At the ML-r2SCAN+rVV10 level, ZrGeO4(001) on a tetragonal HfO2(100) substrate, fit 3 (remark: this method failed a lab check) shows a work of separation per unit area of 1.58 J/m^2.
At the ML-DFT (r2SCAN) level, Sc3Hf on an amorphous HfSiO4 substrate (remark: a learned potential made the glass) shows an ideal work of separation with unrelaxed surfaces of 3.59 J/m^2.
At the ML-HSE06 with spin–orbit coupling level, an InGaAs (In content 87.5%)/GaAlSb (Ga content 75%) heterostructure on InAs(110) (remark: this method failed a lab check) shows a valence band offset ΔEv (positive if lower in Ga0.75Al0.25Sb) of -0.52 eV.
According to ML-r2SCAN+rVV10, a (110)-oriented surface of Zn5Al2Zr2Li (Fm-3m, no. 225) has a surface formation energy of 1.71 J/m^2.
At the ML-DFT (r2SCAN) level, Cr22Ge14Mo3 (Cmcm) shows a plasma frequency of 1.52 eV.
According to ML-DFT (r2SCAN), amorphous Ta26.1Zr1.7Ti1.2O71 (remark: a learned potential made the glass) has a static relative permittivity εr of 19.7.
According to an ML model of a dielectric-dependent hybrid with spin–orbit coupling, a NaTaO3/LaAl0.5In0.5O3 heterostructure on SrTiO3(001) (remark: this method failed a lab check) has a conduction band offset ΔEc (positive if lower in NaTaO3) of 2.22 eV.
At the ML-r2SCAN with HSE06 band edges level, a barium antisite on the vanadium site in V2Mg2BaO8 (I41/acd, no. 142) (remark: further charges may be stable) shows a trap level Et − Ev (0/1+) of 1.98 eV.
At the ML-hybrid DFT (HSE06) level, InCu2BaSe4 (I-42m, no. 121) shows a predicted band gap of 0.00 eV.
At the ML-r2SCAN, quasi-harmonic to first order level, Rh6Sn14Be13La9Li3 (P-6m2, no. 187) shows a mean linear thermal expansion coefficient at 300 K from r2SCAN of 11.1 ppm/°C.
According to ML-DFT (r2SCAN), Hf10N9 (R-3m, no. 166) has a ΔHf of -1.82 eV atom⁻¹.
According to ML-DFT (r2SCAN), Pb8P4Se3 (C2/m) has a ρ(300 K) of 95 micro-ohm cm.
At the ML-r2SCAN+rVV10 with HSE06 band edges level, RbHoO2(0001)/ScAl3N4(010) [wurtzite (11-20)] (remark: 4f levels left out) shows a valence band offset ΔEv (positive if lower in ScAl3N4) of 3.20 eV.
At the ML-DFT (r2SCAN) level, amorphous Hf23.9Al8.8La2.5O64.8 (remark: a learned potential made the glass) shows a static relative permittivity εr of 17.3.
At the ML-r2SCAN+rVV10 level, PbI2 monolayer on an Os(0001) electrode shows a work of separation without relaxation of 0.61 J/m^2.
According to ML-r2SCAN+rVV10, Sr10Te11As6Se8 (P-1) (at 300 K) has a lattice contribution to thermal conductivity in the isotopically pure limit of 0.70 W/mK.
According to ML-r2SCAN with HSE06 band edges, Mg on Al's site in Al7BN8 (Cm) (in the growth that favours it most) (remark: further charges may be stable) has a formation energy for EF in the middle of the band gap of 0.51 eV.
At the ML-r2SCAN+rVV10 level, Mg3TeS2 (Fdd2) shows a modulus of rigidity (G) of 17.8 GPa.
According to ML-r2SCAN+rVV10, amorphous Ba51Hf49 oxide (remark: a learned potential made the glass) has an elastic modulus of 64 GPa.
At the ML-DFT (r2SCAN) level, a (112)-oriented surface of AgSrTeF (P4/nmm, no. 129) (from the bulk band edges) shows a VBM depth below vacuum of 4.34 eV.
According to ML-r2SCAN+rVV10, a bilayer of NiC4N2H8O4 (remark: this method failed a lab check) has a separation energy per unit area of 0.549 J/m^2.
At the ML-r2SCAN+rVV10 level, Rh(001)/OsB2(110) (remark: this method failed a lab check) shows an interface separation energy of 4.89 J/m^2.
According to ML-HSE06 with spin–orbit coupling, Si/Ge0.9375Sn0.0625 on GaAs(110) (remark: this method failed a lab check) has a conduction band offset ΔEc (positive if lower in Si) of 0.36 eV.
At the ML-DFT (r2SCAN) level, Ni2Mg3Ge4 (C2/m, no. 12) shows a predicted band gap of 0.00 eV.
According to ML-DFT (r2SCAN), Lu3Zr5Co12B15 (Immm) has a mean linear CTE at 300 K of 7.4 ppm/°C.
At the ML-DFT (PBEsol) level, Pd15Ag4Al6Ca4 (Pm, no. 6) shows a ρ(300 K) of 13.5 micro-ohm cm.
At the ML-r2SCAN+rVV10 level, a neutral Se vacancy in K2Ni3Se4 (Fddd) (Se-rich) shows a defect formation energy of 2.56 eV.
According to ML-r2SCAN with HSE06 band edges, interstitial lanthanum in La6Sr5O14 (P21/c, no. 14) (growth conditions most conducive to defect formation) (remark: further charges may be stable) has a formation energy for EF in the middle of the band gap of -1.02 eV.
According to ML-r2SCAN+rVV10, AgBe2AlTe4 (Pmn21) has a bulk modulus B0 of 55 GPa.
At the ML-r2SCAN with HSE06 band edges level, Hf2Au on ZnO(000-1) (remark: this method failed a lab check) shows a ΦBn of -0.11 eV.
At the ML-hybrid DFT (HSE06) level, a (100)-oriented surface of Zn5Be3Mg2Si4Ge6As20 (I-4, no. 82) (from the bulk band edges) shows a VBM depth below vacuum of 5.22 eV.
According to ML-r2SCAN and r2SCAN+rVV10, Sn2Zn2AsP3 (C2, no. 5) has a static εr of 13.2.